According to ML-r2SCAN with HSE06 band edges, an interstitial nitrogen atom in ordered Mg0.75Hg0.25S in P-43m (under the most favorable growth conditions for the defect) (remark: further charges may be stable) has a defect formation energy E^f for a mid-gap Fermi level of 4.14 eV.
According to ML-r2SCAN with HSE06 band edges, Mg on Cu's site in NdCuS2 in P21/c (in the growth that favours it most) (remark: further charges may be stable) has a defect formation energy E^f for a mid-gap Fermi level of 1.01 eV.
According to an ML model of the study of a defect (r2SCAN, against HSE06's band edges), an interstitial hydrogen atom in Bi2Ge2O7 in C2/m (remark: further charges may be stable) has an energy of formation of the defect with the Fermi energy at the gap centre, in the growth limit that favours it of 0.21 eV.
According to ML-r2SCAN with HSE06 band edges, a silicon substitutional on aluminum in PbAl2S4 in I422 (under the most favorable growth conditions for the defect) (remark: further charges may be stable) has a defect formation energy E^f for a mid-gap Fermi level of 0.12 eV.
According to ML-r2SCAN with HSE06 band edges, Mg on Al's site in GaAl3N4 in Cm (in the growth that favours it most) (remark: further charges may be stable) has a defect formation energy E^f for a mid-gap Fermi level of 0.55 eV.
At the ML model of the study of a defect (r2SCAN, against HSE06's band edges) level, an interstitial hydrogen atom in La3AlO6 in Cmc2_1 (remark: further charges may be stable) shows an energy of formation of the defect with the Fermi energy at the gap centre, in the growth limit that favours it of 0.88 eV.
At the ML-r2SCAN+rVV10 with HSE06 band edges level, a selenium vacancy in PrLuSe3 in Pnma (under the most favorable growth conditions for the defect) (remark: further charges may be stable) shows a defect formation energy E^f for a mid-gap Fermi level of 0.40 eV.
At the ML-r2SCAN with HSE06 band edges level, a phosphorus substitutional on sulfur in Cu2SiS3 in Cmc2_1 (under the most favorable growth conditions for the defect) (remark: further charges may be stable) shows a defect formation energy E^f for a mid-gap Fermi level of 0.31 eV.
At the ML-r2SCAN+rVV10 with HSE06 band edges level, a lead substitutional on bismuth in BiSbTe3 in R3m (under the most favorable growth conditions for the defect) (remark: further charges may be stable) shows a defect formation energy E^f for a mid-gap Fermi level of -0.11 eV.
At the ML-r2SCAN with HSE06 band edges level, a native oxygen interstitial in In2TaO5 in Pc (under the most favorable growth conditions for the defect) (remark: further charges may be stable) shows a defect formation energy E^f for a mid-gap Fermi level of 1.78 eV.
According to an ML model of the study of a defect (r2SCAN+rVV10, against HSE06's band edges), interstitial K in Be3AlAsTe3 in P3m1 (remark: further charges may be stable) has an energy of formation of the defect with the Fermi energy at the gap centre, in the growth limit that favours it of 3.72 eV.
At the ML-r2SCAN with HSE06 band edges level, interstitial O in C9H4Cl6O4 in P21 (in the growth that favours it most) (remark: further charges may be stable) shows a defect formation energy E^f for a mid-gap Fermi level of 1.54 eV.
According to ML-r2SCAN with HSE06 band edges, a nickel substitutional on zinc in ordered Mg0.25Zn0.75Se in I-42m (under the most favorable growth conditions for the defect) (remark: further charges may be stable) has a defect formation energy E^f for a mid-gap Fermi level of 0.53 eV.
At the ML-r2SCAN with HSE06 band edges level, sulfur on the actinium site in Ac2Si2S7 in P-1 (under the most favorable growth conditions for the defect) (remark: further charges may be stable) shows a defect formation energy E^f for a mid-gap Fermi level of 1.06 eV.
At the ML-r2SCAN with HSE06 band edges level, a nitrogen substitutional on sulfur in SrBiCuS3 in P2_1/m (under the most favorable growth conditions for the defect) (remark: further charges may be stable) shows a defect formation energy E^f for a mid-gap Fermi level of 2.73 eV.
According to ML-r2SCAN with HSE06 band edges, an interstitial hydrogen atom in ordered ZnSiAs1.5P0.5 in C2 (under the most favorable growth conditions for the defect) (remark: further charges may be stable) has a defect formation energy E^f for a mid-gap Fermi level of 1.81 eV.
According to ML-r2SCAN+rVV10 with HSE06 band edges, an oxygen substitutional on phosphorus in germanium diphosphide (GeP2) in Pbam (under the most favorable growth conditions for the defect) (remark: further charges may be stable) has a defect formation energy E^f for a mid-gap Fermi level of 2.01 eV.
At the ML-r2SCAN with HSE06 band edges level, a sulfur substitutional on oxygen in BiTeO4 in C2 (under the most favorable growth conditions for the defect) (remark: further charges may be stable) shows a defect formation energy E^f for a mid-gap Fermi level of 4.71 eV.
According to an ML model of the study of a defect (r2SCAN, against HSE06's band edges, with one trapped carrier's self-interaction removed), H on S's site in Cd2ZnS3 in Imm2 (remark: further charges may be stable) has an energy of formation of the defect with the Fermi energy at the gap centre, in the growth limit that favours it of 1.22 eV.
At the ML-r2SCAN+rVV10 with HSE06 band edges level, arsenic on the oxygen site in Sr4As2O in I4/mmm (under the most favorable growth conditions for the defect) (remark: further charges may be stable) shows a defect formation energy E^f for a mid-gap Fermi level of 2.75 eV.
At the ML model of the study of a defect (r2SCAN, against HSE06's band edges) level, an interstitial hydrogen atom in Cu2SiTe3 in Cc (remark: further charges may be stable) shows an energy of formation of the defect with the Fermi energy at the gap centre, in the growth limit that favours it of 1.12 eV.
According to ML-r2SCAN+rVV10 with HSE06 band edges, a silver substitutional on molybdenum in P-copper(I) tetrathiomolybdate (under the most favorable growth conditions for the defect) (remark: further charges may be stable) has a defect formation energy E^f for a mid-gap Fermi level of 2.55 eV.
According to ML-r2SCAN with HSE06 band edges, La on Ca's site in Ca3AlP3 in Pnma (in the growth that favours it most) (remark: further charges may be stable) has a defect formation energy E^f for a mid-gap Fermi level of -0.07 eV.
According to ML-r2SCAN+rVV10 with HSE06 band edges, Mg on Cu's site in Cu3VTe4 in P-43m (in the growth that favours it most) (remark: further charges may be stable) has a defect formation energy E^f for a mid-gap Fermi level of 1.19 eV.